Estimates, from a fitted model

For each compound: ML-estimated highest phonon frequency [cm⁻¹]; ML-estimated shear modulus [GPa]; ML-estimated Youngs modulus [GPa]
orthorhombic Cd1 H3 Na1 [Pnma], 1465, 14.2, 35.4
K1 La1 Sb2, 175, 17.6, 45.2
Br3 N1 Na6, 422, 14.1, 34.8
Ba1 F2 H2 O1, 2581, 18.3, 45.9
orthorhombic V2Zn0.15Hg1.85O7 [Pnma], 943, 24.5, 66
NaSc0.3Cr0.7Si2O6, 1067, 65, 160
O2 Pb1 Tm2, 523, 32.7, 81
Ag1 Ga1 S6 Si2, 604, 19.2, 50
AgMnH2CSO6, 2435, 16.0, 40.5
Mn1 Pt3 Te6, 194, 27.8, 72
CeAl2Si2, 414, 42.0, 108
orthorhombic Li1 Ni3 O11 P3 [Pnma], 1192, 61, 151
BaAlGe0.06Sn0.94H, 1145, 29.5, 70
monoclinic Al2 Mg2 N4 Sr1 [Cm], 790, 82, 205
Na4TiO4, 729, 28.0, 72
Co2.11Sn0.89O4, 679, 63, 166